Formula & Symmetry & System & Theory & Remark & Result \\
\hline
orthorhombic Cs2Cu2VTe4 & No. 21 & - & ML-HSE06 & - & estimated band gap 0.22 eV \\
PdGa on top of 4H-SiC (000-1) & - & - & ML-r2SCAN & - & interface energy E_int 1.78 J/m² \\
tetragonal Er7Cu2BiTe8Se4 & No. 79 & - & ML-r2SCAN+rVV10 & - & Tr(κ_L)/3 of the isotopically pure material at 300 K (BTE, r2SCAN functional) 1.35 W/(m·K) \\
Cs2RbCuWTeS4 & P21/m & S vacancy, in the growth that favours it most & ML-r2SCAN+rVV10 with HSE06 band edges & further charges may be stable & formation energy with the Fermi level at midgap 2.02 eV \\
orthorhombic Ba4ZnTeO8 & No. 65 & - & ML-HSE06 & - & estimated band gap 3.87 eV \\
orthorhombic Cd2ZnTe3 & No. 63 & substitutional Bi on the Te site & an ML model of the study of a defect (r2SCAN+rVV10, against HSE06's band edges, with one trapped carrier's self-interaction removed) & further charges may be stable & defect formation energy E_f (E_F at midgap, most favorable chemical potentials) 0.86 eV \\
rhombohedral V3Sb(PO4)6 & No. 146 & - & ML-r2SCAN & - & electron effective mass m* 11.7 mₑ \\
MgSc5Ga2Ni11 & R-3m & - & ML-r2SCAN & - & formation enthalpy -0.48 eV per atom \\